Source of all values: a machine-learned model estimating the named method's output, not calculations or measurements. Some random noise has been added.

Within ML-DFT-HSE06, the pair binding energy (energy released on pairing) for neutral pair from neutral constituents for the (Li_i–S_i) defect complex in zinc-blende Si0.5Ge0.5 (ordered alloy) comes to 1.0 eV.
Estimated pair binding energy (positive = bound) for neutral defects for the complex formed by a Na interstitial defect and a Ni interstitial defect (Na_i–Ni_i) in zinc-blende SiGe (alloy in an ordered configuration) (ML-DFT-HSE06): 1.0 eV.
The ML-DFT-HSE06 interstitial binding energy (relative to the existing neutral cluster and a distant neutral interstitial, positive if bound) for an extra Au atom between lattice sites added to a vacancy decorated with two Zn on adjacent substitutional sites in diamond-cubic Ge is 4.1 eV.
ML-DFT-HSE06 interstitial-to-cluster binding energy for the Pt_i defect attached to a dopant-vacancy complex of composition SbV in diamond cubic Si (Fd-3m) (remark: all defects neutral): 4.4 eV.
The binding energy of the added interstitial for diamond cubic elemental silicon containing an interstitial Ta atom attached to a monovacancy with three B substituted in its first shell (remark: all defects neutral), according to ML-DFT-HSE06, is 4.8 eV.
With the ML-DFT-HSE06 functional, the binding energy Eb (neutral pair from neutral constituents, positive = bound) for substitutional tungsten neighboring a sodium interstitial (W(Si)–Na(i)) in Si works out to 1.08 eV.
In the ML-DFT-HSE06 description of the zirconium-fluorine pair (Zr_Ge–F_Ge) in α-germanium, the pairing energy for neutral pair from neutral constituents (energy released on pairing) is about 2.8 eV.
For the binding energy (positive if they attract) (between neutral defects) of interstitial Pd next to interstitial Ti in diamond-cubic Ge (Fd-3m), ML-DFT-HSE06 yields 1.3 eV.
Next is an extra vanadium atom between lattice sites added to a vacancy whose nearest neighbours include one Sb in elemental silicon-I, where ML-DFT-HSE06 puts the interstitial binding energy (relative to the existing neutral cluster and a distant neutral interstitial, positive if bound) at 2.74 eV.
We consider the Mn_i–Nb_Ge pair in zincblende Si0.5Ge0.5 (F-43m, compositionally ordered alloy), for which the ML-DFT-HSE06 binding energy E_b for neutral pair from neutral constituents (> 0 is attractive) is 1.2 eV.
ML-DFT-HSE06 puts the binding energy (positive if they attract) (between neutral defects) for Fe on Si's site next to interstitial Li in zinc-blende SiGe (F-43m, an ordered alloy) at 1.4 eV.
For the binding energy Eb (isolated defects minus complex) for neutral defects for P on Si's site next to W on Si's site in diamond cubic Si (Fd-3m), the ML-DFT-HSE06 value is about 1.76 eV.
